Estimated by a model fitted to DFT

{"compound": "polar orthorhombic HfO2", "system": "one Be atom in an interstitial position and the La_Hf substitutional defect on neighbouring sites", "method": "ML-predicted HSE06", "complex binding energy with E_F at mid-gap [eV]": 0.53}